Estimated by a model fitted to DFT

When the rhombohedral As (0001)/palmierite-type Ba3P2O8 (0001) interface is calculated with estimated r2SCAN+rVV10 (remark: this method failed a lab check: work of separation), the work of separation (WoS) is 0.28 J m⁻².

When the α-V3S (101)/orthorhombic Cu3Sn (100) interface is calculated with estimated r2SCAN+rVV10, the work of separation (WoS) is 2.71 J m⁻².

We ran estimated r2SCAN+rVV10 on Pnma AlO2H(100) on P63/mmc SrAgP(10-10) and found that its work of separation (WoS) is 0.44 J m⁻².

We ran estimated r2SCAN+rVV10 on the CsCl-type TbZn (100)/anti-Ruddlesden-Popper Ca4P2O (001) interface (remark: this method failed a lab check: work of separation) and found that its work of separation (WoS) is 1.39 J m⁻².

We ran estimated r2SCAN+rVV10 on Pnma Pd3B(001) on R3c BiAlO3(11-20) (remark: this method failed a lab check: work of separation) and found that its work of separation (WoS) is 2.1 J m⁻².

We ran estimated r2SCAN+rVV10 on the hexagonal PdTe (0001)/cubic TiIr3 (111) interface and found that its work of separation (WoS) is 2.92 J m⁻².

When the hexagonal Ti (10-10)/orthorhombic Ni2Ge (100) interface is calculated with estimated r2SCAN+rVV10, the work of separation (WoS) is 4.08 J m⁻².

When Pnma P2O5(100) on Fd-3m Si(100) is calculated with estimated r2SCAN+rVV10, the work of separation (WoS) is 0.41 J m⁻².

We ran estimated r2SCAN+rVV10 on the antifluorite Rh2P (111)/trigonal La2O3 (0001) interface (remark: this method failed a lab check: work of separation) and found that its work of separation (WoS) is 1.4 J m⁻².

When Pm-3m VTc(110) on C2/m TaSb2(20-1) is calculated with estimated r2SCAN+rVV10, the work of separation (WoS) is 2.87 J m⁻².

We ran estimated r2SCAN+rVV10 on the cubic SrTl (100)/cubic LaMg2 (100) interface and found that its work of separation (WoS) is 1.93 J m⁻².

When the bcc K (100)/orthorhombic Ru4Si3 (001) interface is calculated with estimated r2SCAN+rVV10, the work of separation (WoS) is 1.23 J m⁻².

We ran estimated r2SCAN+rVV10 on Ibam SiSe2(100) on C2/m AlNbO4(001) and found that its work of separation (WoS) is 0.15 J m⁻².

When the rhombohedral Bi (0001)/fcc Cu (110) interface is calculated with estimated r2SCAN+rVV10, the work of separation (WoS) is 1.2 J m⁻².

When the tetragonal MoSi2 (110)/cubic TiN (100) interface is calculated with estimated r2SCAN+rVV10, the work of separation (WoS) is 1.83 J m⁻².

When the rock-salt PaAs (100)/rhombohedral KLuS2 (10-14) interface is calculated with estimated r2SCAN+rVV10 (remark: this method failed a lab check: work of separation), the work of separation (WoS) is 1.44 J m⁻².

When the rhombohedral Ni3S2 (10-11)/rhombohedral RbNdS2 (10-11) interface is calculated with estimated r2SCAN+rVV10 (remark: this method failed a lab check: work of separation), the work of separation (WoS) is 0.52 J m⁻².

When the orthorhombic Sr2Nb2O7 (010)/cubic Rb2PtCl6 (110) interface is calculated with estimated r2SCAN+rVV10, the work of separation (WoS) is 0.24 J m⁻².

When the tetragonal Hf2Si (001)/orthorhombic Ca3GeO (121) interface is calculated with estimated r2SCAN+rVV10 (remark: this method failed a lab check: work of separation), the work of separation (WoS) is 1.3 J m⁻².

When R-3m LiPb(10-11) on I4/mmm Bi2O2Se(101) is calculated with estimated r2SCAN+rVV10 (remark: this method failed a lab check: work of separation), the work of separation (WoS) is 1.27 J m⁻².

We ran estimated r2SCAN+rVV10 on P6/mmm La10Si8O3(10-10) on P21/c MoO2(10-1) and found that its work of separation (WoS) is 2.05 J m⁻².

When the rhombohedral NiS (11-20)/bcc W (111) interface is calculated with estimated r2SCAN+rVV10, the work of separation (WoS) is 3.5 J m⁻².

When P6/mmm YSi2(10-11) on P63/mmc NiAs(10-11) is calculated with estimated r2SCAN+rVV10, the work of separation (WoS) is 2.21 J m⁻².

When Pnma SrRuO3(010) on Fd-3m ZrW2(110) is calculated with estimated r2SCAN+rVV10, the work of separation (WoS) is 4.82 J m⁻².